Values estimated by a neural network for real and hypothetical materials (not simulated directly).

We ran ML-r2SCAN on Ca2NiAgSi2 (space group P-4m2) and found that its estimated energy band gap is 0.00 eV.
We ran ML-HSE06 on the (121) surface of Sr2ZnWO6 (space group I4/m) (from the bulk band edges) and found that its ionization potential (IP) is 7.41 eV.
We ran ML-r2SCAN on Ti15MnCo2Sb6 (space group P4/mnc) and found that its heat of formation is -0.48 eV/atom.
We ran ML-r2SCAN on amorphous HfO2 covered by Zr3Al (remark: a learned potential made the glass) and found that its unrelaxed interfacial separation energy per unit area is 3.33 J m-2.
We ran ML-r2SCAN with HSE06 band edges on chlorine at the oxygen position (Cl_O) in Y3ScO6 (space group Ia-3) (in the growth regime where the defect forms most readily) (remark: further charges may be stable) and found that its formation energy with the Fermi level at midgap is 0.00 eV.
When ErPt2 deposited on Ga2AsSb(110) is calculated with ML-r2SCAN, the energy per unit interface area is 0.36 J m-2.
We ran ML-vdW-DF-cx on Fe2AsPd6S5 (space group Pmma) and found that its heat of formation is -0.41 eV/atom.
When ScPt2Ga (space group P6_3/mmc) is calculated with ML-r2SCAN, the plasma frequency is 4.76 eV.